Approximate values from a learned model (not simulated directly):

HgPd9Zr2 [No. 123], (111) slab / ML-r²SCAN / work function Φ 4.43 eV
C2H14F2Fe2N2O10Se2 [P-1] / ML-r2SCAN+U+rVV10 and HSE06 / ε_s 6.24